# Predictions of a model fitted to DFT for possibly hypothetical materials

| Compound | Space group | Case | Functional | Remark | Result |
|---|---|---|---|---|---|
| C8H16CuN8Pt | P-1 | - | ML-r2SCAN+rVV10 | - | bulk modulus K 15.0 GPa |
| AlAs/InGaAs (81.25% In) grown on InP(001) | - | - | ML-HSE06 with spin–orbit coupling | this method failed a lab check | ΔEv (AlAs relative to In0.8125Ga0.1875As) -0.48 eV |
| In2AuPd | Fm-3m | - | ML-r2SCAN | - | modulus of elasticity in shear 15.7 GPa |
| Sn/SiGe (62.5% Ge) grown on GaAs(001) | - | - | ML-HSE06 with spin–orbit coupling | this method failed a lab check | ΔEv (Sn relative to Si0.375Ge0.625) 0.39 eV |
| OsCaSbO6 | P-31c | - | ML-r2SCAN | - | effective mass (holes) 4.6 m₀ |
| Cd4OHS3Br | P21/m | - | ML-r2SCAN+rVV10 | - | predicted band-gap energy 1.66 eV |
| amorphous Sb24Se29S47 | - | - | ML-r2SCAN with HSE06's shift | a learned potential made the glass; this method failed a lab check | predicted Tauc optical gap 1.45 eV |
| AlSe(20-21) slab | P63/mmc | from the bulk band edges | ML-r2SCAN+rVV10 | - | valence band maximum below the vacuum level 5.45 eV |
| AlOs3Si2 | P4/mmm | neutral vacant Al site, aluminum chemical potential at its upper limit | ML-r2SCAN | - | E_f 3.39 eV |
| TiSi on a ZnO(10-10) substrate | - | - | ML-r2SCAN with HSE06 band edges | this method failed a lab check | Schottky barrier Φn -0.17 eV |
| Ag2CaGeS4(001) slab | I-42m | - | ML-r2SCAN | - | specific surface energy 0.34 J/m2 |
| Ti9Zr3Ge4C2 | P-62m | - | ML-r2SCAN | - | predicted band-gap energy 0.00 eV |